Na0.5Ag0.5NbO3/KTa0.75Nb0.25O3 on LaInO3(001) was studied in an ML model of a dielectric-dependent hybrid + SOC (remark: this method failed a lab check), where its CBO (KTa0.75Nb0.25O3 relative to Na0.5Ag0.5NbO3) equals 0.24 eV.
the interface of KNbO3 with CaZrO3, coherently strained to (001)-oriented PbHf0.75Sn0.25O3 was studied in an ML model of a dielectric-dependent hybrid + SOC (remark: this method failed a lab check), where its CBO (CaZrO3 relative to KNbO3) equals 2.60 eV.
Within an ML model of a dielectric-dependent hybrid + SOC, the interface of KSb0.5Nb0.5O3 with CaSnO3, coherently strained to (001)-oriented KTaO3 (remark: this method failed a lab check) is found to have a CBO (CaSnO3 relative to KNb0.5Sb0.5O3) of -0.02 eV.
Within an ML model of a dielectric-dependent hybrid + SOC, PbZr0.5Sn0.5O3/SrZr0.75Hf0.25O3 on PbHfO3(001) (remark: this method failed a lab check) is found to have a CBO (SrZr0.75Hf0.25O3 relative to PbZr0.5Sn0.5O3) of 1.43 eV.
the interface of Ba0.5Pb0.5Zr0.25Hf0.75O3 with SrHfO3, coherently strained to (001)-oriented CaZr0.5Ge0.5O3 was studied in an ML model of a dielectric-dependent hybrid + SOC (remark: this method failed a lab check), where its CBO (SrHfO3 relative to Ba0.5Pb0.5Zr0.25Hf0.75O3) equals 1.53 eV.
Within an ML model of a dielectric-dependent hybrid + SOC, the interface of LaInO3 with PbSnO3, coherently strained to (001)-oriented LaScO3 (remark: this method failed a lab check) is found to have a CBO (PbSnO3 relative to LaInO3) of -1.46 eV.
Within an ML model of a dielectric-dependent hybrid + SOC, the interface of CaHfO3 with CaSn0.75Hf0.25O3, coherently strained to (001)-oriented SrHfO3 (remark: this method failed a lab check) is found to have a CBO (CaHf0.25Sn0.75O3 relative to CaHfO3) of -1.62 eV.
BiAl0.5Lu0.5O3/Sr0.5Pb0.5SnO3 on KNbO3(001) was studied in an ML model of a dielectric-dependent hybrid + SOC (remark: this method failed a lab check), where its CBO (Sr0.5Pb0.5SnO3 relative to BiAl0.5Lu0.5O3) equals -0.12 eV.